trigonal PdRh3Ti2 (No. 164) by ML-r2SCAN meta-GGA => shear modulus 67 GPa
rhombohedral OSc2Y4 (No. 148) by ML-r2SCAN meta-GGA => shear modulus 28.5 GPa
monoclinic GaN5O14 (No. 5) by ML-r2SCAN+rVV10 => shear modulus 8.0 GPa
monoclinic AlCrO8P2 (No. 11) by ML-r2SCAN+U => shear modulus 69 GPa
rhombohedral Sc4SnTe4 (No. 166) by ML-r2SCAN meta-GGA => shear modulus 21.8 GPa
SrCu3As2 (C2/m) by ML-r2SCAN+rVV10 => shear modulus 34.9 GPa
NaSc(SO4)2 (P-1) by ML-r2SCAN meta-GGA => shear modulus 30.1 GPa
monoclinic O12TaV5 (No. 5) by ML-r2SCAN+U => shear modulus 69 GPa
trigonal GeO6PdTe (No. 149) by ML-r2SCAN meta-GGA => shear modulus 72 GPa
tetragonal As3CaSr2 (No. 141) by ML-r2SCAN+rVV10 => shear modulus 26.1 GPa
cubic BiCsO3Sr (No. 198) by ML-r2SCAN meta-GGA => shear modulus 10.8 GPa
orthorhombic AlCu3GaSc2Si2 (No. 63) by ML-r2SCAN meta-GGA => shear modulus 76 GPa
tetragonal B2Nd3Ni2P3 (No. 139) by ML-r2SCAN meta-GGA => shear modulus 70 GPa
orthorhombic Fe2PoPt (No. 65) by ML-r2SCAN meta-GGA => shear modulus 26.5 GPa
cubic Ba10O8RuS4Sr (No. 215) by ML-r2SCAN meta-GGA => shear modulus 27.2 GPa
ZnGeTeO6 (P-31c) by ML-r2SCAN meta-GGA => shear modulus 66 GPa